compound, symmetry, system, method, remark, result
ML Bi2Te3/TaSe2, -, -, ML-r2SCAN+rVV10, -, W_ad (unrelaxed) 0.3 J/m²
non-crystalline Ta55B24Co21, -, -, ML-r2SCAN, a learned potential made the glass, mass density ρ_m 14.1 g/cc
Li3Sb, P63/mmc, -, ML-r2SCAN, -, static dielectric constant ε_0 13
Fm-3m TiN(100) on Pnma P2O5(100), -, -, ML-r2SCAN+rVV10, this method failed a lab check, work of separation W_sep 0.4 J/m²
orthorhombic Ge2ON2(110)/cubic BN(110) junction, -, -, ML-r2SCAN+rVV10 with HSE06 band edges, -, VBM of Ge2ON2 relative to BN -0.6 eV
Ba9Zr6Ni12Pd2O37, P21212, -, ML-r2SCAN0, -, optical dielectric constant 4.4
TiAl on GaN(0001), -, -, ML-r2SCAN with HSE06 band edges, this method failed a lab check, Schottky barrier Φ_n 0.5 eV
tetragonal GaSiAg6BiAsAu6, P4mm, -, ML-HSE06, -, estimated E_gap 0.0 eV
Sc5Ti6B10C6, P-3m1, (10-12) surface, ML-r2SCAN+rVV10, -, workfunction 3.9 eV
ML MoSe2/NbS2, -, -, ML-r2SCAN+rVV10, -, W_ad (unrelaxed) 0.4 J/m²
BeAl2O4, Pna21, (100) surface, ML-r2SCAN, -, ionization potential (IP) 6.2 eV
Ba3SrNb2Al2O12, P-1, -, ML-r2SCAN, -, elastic shear modulus 101 GPa